La4In3Sb5F24 (C2/m) by ML-r2SCAN+rVV10 → average electron effective mass 1.24 m_e
B3 Ni1 Ta2 (1 3 7) surface (Fmmm) by an ML model of the study of adsorption in HSE06+D4 (starting from r2SCAN+rVV10's structures) → E_ads(O) from HSE06+D4 -1.82 eV
Gd1 In13 Se20 Te1 (P1), In/Gd site exchange, charge: 0 by ML-r2SCAN+rVV10 → close anti-site pair energy 0.55 eV
crystalline Nb3ZrN4–ZrO2 interface by ML-r2SCAN meta-GGA (remark: a learned potential made the glass) → work of adhesion Wad for rigid separation 2.32 J/m2
Rb2O (100)/TiO2 (101) (I4_1/amd) by ML-r2SCAN+rVV10 with HSE06 band edges → Ev(Rb2O) - Ev(TiO2) 2.74 eV
amorphous Si46Na31K18Sr5 oxide by ML-r2SCAN with HSE06's shift (remark: a learned potential made the glass; this method failed a lab check) → predicted Tauc gap 5.22 eV
non-crystalline silicon tantalum oxynitride (Si0.8Ta0.2O1.139N0.641) by ML-r2SCAN with HSE06's shift (remark: a learned potential made the glass; this method failed a lab check) → predicted Tauc gap 3.82 eV
Ir in Al at 700 K by ML-r2SCAN meta-GGA → segregation free energy at grain boundaries (ΔF_seg) -0.62 eV